* calcium silver gold fluoride (Ca4AgAu3F14) (Pnc2, #30): ML-DFT (r2SCAN) hole effective mass 12.5 m_0
* Mg(10-10)–WSi2N4 monolayer interface: ML-r²SCAN+rVV10 with HSE06 band edges (remark: this method failed a lab check) n-type Schottky barrier 0.44 eV